# Output of a DFT surrogate (not simulated directly)

With ML-r2SCAN meta-GGA, we obtain for Ra5Sr2O5(O2)2 (space group P-1) a static k value of 28.3. Calculations on Ba₂CeNbO₆ (space group C2/m, #12) with ML-r2SCAN+U yield a hole mass of 21.0 m_e. Calculations on amorphous Ge0.5Ta0.5O1.37P0.59 on monolayer MoSe2 with ML-r2SCAN with hybrid band edges (remark: a learned potential made the glass; this method failed a lab check) yield a conduction band offset (Ge₀.₅Ta₀.₅O₁.₃₇P₀.₅₉ relative to MoSe₂) of 0.61 eV. Calculations on amorphous Si53Ti27Zr20 oxynitride with 6% N with ML-r2SCAN with HSE06's shift (remark: a learned potential made the glass; this method failed a lab check) yield a predicted optical band gap (Tauc) of 4.20 eV. Calculations on Fd-3m Gd2Ti2O7(100) on F-43m GaAs(100) with ML-r2SCAN+rVV10 (remark: this method failed a lab check) yield a work of separation W_sep of 1.10 J/m2. Calculations on amorphous 75BaO–25SiO₂ (mol%) with ML-r2SCAN meta-GGA (remark: a learned potential made the glass) yield a low-frequency dielectric constant of 15.1. With ML-HSE06 hybrid DFT, we obtain for BeSi2O5 (space group Pnma) a predicted E_gap of 7.50 eV. Calculations on the CoSi₂ (110)/1L-WSSe (Se side down) contact with ML-r2SCAN+rVV10 with HSE06 band edges (remark: this method failed a lab check) yield an electron barrier height of 1.10 eV. Calculations on InSbTe (space group Pnma, #62) with ML-HSEsol yield a predicted E_gap of 1.01 eV. With ML-r2SCAN meta-GGA, we obtain for La₂RhCu₃As₄ (space group P-4m2, #115) an ωp of 3.80 eV. With ML-HSE06 hybrid DFT, we obtain for Ca₂Ta₃O₈ (space group P-1, #2) a predicted E_gap of 1.18 eV. With ML-r2SCAN+rVV10, we obtain for Fm-3m CrN(100) on Pnma MoGe2(101) (remark: this method failed a lab check) a work of separation W_sep of 2.12 J/m2. With ML-r2SCAN with HSE06 band edges, we obtain for an Ag atom occupying a Zn lattice site in ordered Mg₀.₇₅Zn₀.₂₅O (space group P4/mmm, #123) (under the most favorable growth conditions for the defect) (remark: further charges may be stable) a defect formation energy E^f for a mid-gap Fermi level of 1.72 eV. With ML-r2SCAN meta-GGA, we obtain for Y₂Se (space group P6₃/mmc, #194) a resistivity ρ at 300 K of 91 micro-ohm cm. Calculations on ZnLa2Cu2O6 (space group P2/c) with ML-r2SCAN meta-GGA yield a conduction-band effective mass of 1.99 m_e. With ML-r2SCAN meta-GGA, we obtain for Er₄Rh₇Ag₆ (space group Im-3m, #229) a resistivity ρ at 300 K of 27.9 micro-ohm cm. With ML-r2SCAN+rVV10, we obtain for Ho₃InCoAsH₁₂O₁₆ (space group P2₁, #4) a K0 of 86 GPa. Calculations on SbYSe (space group P1, #1) with ML-r2SCAN+rVV10 yield a modulus of elasticity in shear of 39.7 GPa. Calculations on fcc Cu (111) with a cubic Mo₃Ge (100) overlayer, lattice match 4 with ML-r2SCAN+rVV10 (remark: this method failed a lab check) yield a work of separation W_sep of 3.48 J/m2. Calculations on Ni₃OC (space group Imm2, #44) with ML-r2SCAN meta-GGA yield a K0 of 192 GPa. Calculations on Sr₅Bi₃N (space group I4/mcm, #140) with ML-r2SCAN+rVV10 yield a predicted E_gap of 0.00 eV. Calculations on Zr₅Al₃N (space group P6₃/mcm, #193) with ML-r2SCAN meta-GGA yield a K0 of 123 GPa. With ML-r2SCAN with HSE06 band edges, we obtain for ZrNi₂Ga on top of Ge (110) (remark: this method failed a lab check) an electron barrier height of 0.45 eV. Calculations on Ba/Ir site exchange in Ba₅B₆As₉Ir₆Pd₁₅ (space group Fmmm, #69) (charge: 0) with ML-r2SCAN+rVV10 yield a close anti-site pair energy of 5.22 eV. With ML-r2SCAN meta-GGA, we obtain for Na and V on each other's sites in Na3VO4 (space group P3112) (charge: 0) a close anti-site pair energy of 4.16 eV. With ML-r2SCAN+rVV10 with HSE06 band edges, we obtain for the hexagonal CdSe (10-10)/tetragonal Ca₂ZnN₂ (001) heterojunction a hole barrier from CdSe into Ca₂ZnN₂ of -1.19 eV. Calculations on amorphous Sb25S48Y27 with ML-r2SCAN+rVV10 (remark: a learned potential made the glass) yield a mass density of 4.65 g/cm^3. With ML-r2SCAN meta-GGA, we obtain for La3In5O12 (space group Ia-3d) an electronic contribution to the dielectric constant of 4.23. Calculations on an In atom occupying a Si lattice site in BaSi₄O₉ (space group P-6c2, #188) (under the most favorable growth conditions for the defect) with ML-r2SCAN with HSE06 band edges (remark: further charges may be stable) yield a defect formation energy E^f for a mid-gap Fermi level of 1.22 eV. Calculations on Ta₃Nb on top of amorphous Al₂O₃ with ML-r2SCAN meta-GGA (remark: a learned potential made the glass; this method failed a lab check) yield an effective gate work function φm,eff of 3.86 eV. Calculations on TiH2 on 6H-SiC(000-1) with ML-r2SCAN with HSE06 band edges (remark: this method failed a lab check) yield an electron barrier height of 0.39 eV. Calculations on the (001) surface of Cs2CaTa2O7 (space group I4/mmm) with ML-r2SCAN+rVV10 yield a valence band maximum below the vacuum level of 3.34 eV.